Estimated by a model fitted to DFT

compound & system & method & remark & result \\
\hline
B3 aluminum arsenide & barium–nickel complex (Ba$_{\mathrm{Al}}$–Ni$_{\mathrm{i}}$) & estimated HSE06 & shallow levels aren't counted & (0/−1) acceptor level above the valence band 1.02 eV \\
hafnon (hafnium silicate) & germanium–tantalum complex (Ge$_{\mathrm{Hf}}$–Ta$_{\mathrm{Si}}$) & estimated HSE06 & shallow levels aren't counted & (−1/−2) double acceptor level above the valence band 6.07 eV \\